# Predictions of a model fitted to DFT for known or invented materials (not simulated directly)

ML-r2SCAN gives InSc2Te4 [Cmcm] (remark: without LO-TO splitting) a highest zone-center phonon frequency of 229 cm-1.